ZnO(0001)–PdAs2 interface
functional: ML-r²SCAN with HSE06 band edges
remark: this method failed a lab check
n-type Schottky barrier: -0.17 eV

trigonal TiTe2 (titanium telluride) [P-3m1]
functional: ML-r²SCAN+rVV10
formation energy: -0.81 eV per atom

In15AsN16 [C2/m]
functional: ML-HSE06+D3
estimated band-gap energy: 0.53 eV

Al0.4375Ga0.5625As/Al0.9375Ga0.0625As on Al0.6875Ga0.3125P(001)
functional: ML-HSE06 with spin–orbit coupling
remark: this method failed a lab check
valence band offset of the first layer with respect to the second layer: 0.32 eV

tetragonal Mo2B(001) deposited on hexagonal perovskite Ba5Ta4O15(0001)
functional: ML-r²SCAN+rVV10 with HSE06 band edges
remark: this method failed a lab check
n-type Schottky barrier: 0.32 eV

Zr3Fe on amorphous Al2O3
functional: ML-DFT-r2SCAN
remark: a learned potential made the glass; this method failed a lab check
metal gate effective work function: 3.64 eV

Fm-3m LaS(100) on P-6m2 GaSe(0001)
functional: ML-r²SCAN+rVV10
remark: this method failed a lab check
interface separation energy: 0.69 J/m^2

Zr9Mo4Fe [P63/mmc], (10-10) surface
functional: ML-DFT-PBEsol
γ_surf: 2.03 J/m^2

Ni5Ga3 on Si(001)
functional: ML-DFT-r2SCAN
interfacial energy: 0.37 J/m^2

amorphous InGeSe (atomic ratio In:Ge:Se = 34:16:50)
functional: ML-r²SCAN with HSE06's shift
remark: a learned potential made the glass; this method failed a lab check
estimated Tauc band gap: 0.72 eV

4H-SiC(0001)–YAg interface
functional: ML-DFT-r2SCAN
interfacial energy: 1.28 J/m^2

monoclinic Ca2SrMoO6 (calcium strontium molybdenum oxide) [C2/m]
functional: ML-DFT-r2SCAN
remark: without LO-TO splitting
ω_max(Γ): 787 cm⁻¹

triclinic CuGa6YBaSe18 [P-1]
functional: ML-DFT-r2SCAN
hole effective mass mh*: 2.84 m_0

hexagonal LiTi2N (lithium titanium nitride) [P6_3/mmc]
functional: ML-DFT-PBEsol
formation energy: -0.91 eV per atom

In0.375Ga0.625N/Al0.8125Ga0.1875N on Al0.1875Ga0.8125N(0001)
functional: ML-HSE06 with spin–orbit coupling
remark: this method failed a lab check
conduction band offset of the second layer with respect to the first layer: 1.72 eV

single-layer h-BN on an Ag(100) electrode
functional: ML-r²SCAN+rVV10
work per unit area to rigidly separate the interface: 0.39 J/m^2